| Formula | Space group | Case | Theory | Remark | Result |
|---|---|---|---|---|---|
| CuPd (110)/TiSi2 (111) (C49 structure) | - | - | ML-r2SCAN+rVV10 | this method failed a lab check | work of separation 3.42 J m-2 |
| La2Sb2TeO10 | #121 | - | ML-r2SCAN | - | hole effective mass mh* 3.08 m_e |
| Ba9Bi2S6 | P-31m | Bi on Ba's site | ML-r2SCAN with HSE06 band edges | further charges may be stable | (0/+1) donor level above the valence band 0.40 eV |
| lithium hexafluoroantimonate (LiSbF6) | #148 | - | ML-HSE06 | - | ε∞ 2.01 |
| R-3m Ti8C5(01-12) on Fm-3m BaS(100) | - | - | ML-r2SCAN+rVV10 with HSE06 band edges | this method failed a lab check | n-type Schottky barrier height 0.26 eV |
| ordered Mg0.25Cd0.75Se(110) slab | #215 | - | ML-r2SCAN+rVV10 | - | γ_surf 0.53 J m-2 |
| junction between In0.6875Al0.3125As0.875P0.125 and In0.25Al0.75As0.875Sb0.125, pseudomorphic on GaAs(110) | - | - | ML-HSE06 + spin-orbit coupling | this method failed a lab check | conduction-band offset (second layer minus the first layer) 0.19 eV |
| crystalline Hf3WN4 on amorphous Al2O3 | - | - | ML-r2SCAN | a learned potential made the glass; this method failed a lab check | Φm,eff 4.87 eV |
| Si3Sb4O12 | I-43d | Si and Sb on each other's sites, charge: 0 | ML-r2SCAN | - | swap energy ΔE_swap for two nearby atoms 4.01 eV |
| NbPt2Te2 homobilayer | - | - | ML-r2SCAN+rVV10 | this method failed a lab check | work of separation 0.401 J m-2 |
| trigonal La2O2Se (0001) with a body-centered cubic Nb (110) overlayer | - | - | ML-r2SCAN+rVV10 | this method failed a lab check | work of separation 1.70 J m-2 |
| Be15H18Nb2O | #2 | - | ML-r2SCAN+rVV10 | - | hole effective mass mh* 2.88 m_e |
| junction between AlSb0.9375As0.0625 and InAs, pseudomorphic on InP(001) | - | - | ML-HSE06 + spin-orbit coupling | this method failed a lab check | valence-band offset (first layer minus the second layer) 0.28 eV |
| In0.875Ga0.125As0.3125P0.6875/AlAs0.625Sb0.375 on In0.25Al0.75As(001) | - | - | ML-HSE06 + spin-orbit coupling | this method failed a lab check | conduction-band offset (second layer minus the first layer) 0.59 eV |
| cadmium gallium telluride (CdGa2Te4) | #5 | neutral cadmium vacancy defect, Cd-rich | ML-r2SCAN+rVV10 | - | formation energy E_f 2.19 eV |
| amorphous Si17Te35Se48 (at.%) | - | - | ML-r2SCAN | a learned potential made the glass | static dielectric constant ε0 12.4 |